| formula | symmetry | system | functional | remark | result |
|---|---|---|---|---|---|
| Ni₆FeO₇ | Amm2, orthorhombic | - | ML-r²SCAN+U | - | electron effective mass 0.95 m0 |
| In₀.₃₇₅Al₀.₆₂₅As₀.₅₆₂₅P₀.₄₃₇₅/Hg₀.₂₅Mg₀.₇₅Se heterostructure on InP(001) | - | - | ML-HSE06 + spin-orbit coupling | this method failed a lab check | valence band discontinuity ΔEv (positive if higher in the first layer) 0.81 eV |
| Ti₀.₈In₀.₂O₁.₉/Ge interface | - | - | ML-r²SCAN with hybrid band edges | a learned potential made the glass; this method failed a lab check | conduction band discontinuity ΔEc (positive if higher in the insulator) 1.17 eV |
| ordered Hf₀.₃Zr₀.₇ | Immm, orthorhombic | - | ML-DFT-r2SCAN | - | plasma energy ħω_p 3.65 eV |
| LiTiON | Pmmn, orthorhombic | pair of Li_N and N_Li antisite defects, charge: 0 | ML-DFT-r2SCAN | - | total energy change on exchanging the positions of two nearby atoms 4.46 eV |
| TiNiB₄ | Pm, monoclinic | - | ML-DFT-r2SCAN | - | bulk modulus B0 250 GPa |
| Ag2ZnSiSe3S | Cm | (010) surface | ML-RPBE | - | hydrogen adsorption energy calculated with the RPBE functional 0.91 eV |
| rock-salt TbAs(100)/La₄Te₃(101̄1) [R3̄m] Schottky contact, lattice match 2 | - | - | ML-r²SCAN+rVV10 with HSE06 band edges | this method failed a lab check; 4f levels left out | n-type SBH 0.76 eV |
| Sr₂IrInN | P4/mmm, tetragonal | (001) facet | ML-DFT-r2SCAN | - | work function 3.15 eV |
| Rb₂CuPCl₆ | Fm3̄m, cubic | - | ML-r²SCAN+U+rVV10 | - | modulus of rigidity (G) 16.5 GPa |
| Sc₅ZnBi₃ | P6₃/mcm, hexagonal | (101̄2) facet | ML-DFT-r2SCAN | - | work function 3.54 eV |
| C₁₅H₈ClN₂O₃Re | C2/m, monoclinic | - | ML-r²SCAN+rVV10 | - | estimated electronic band gap 2.25 eV |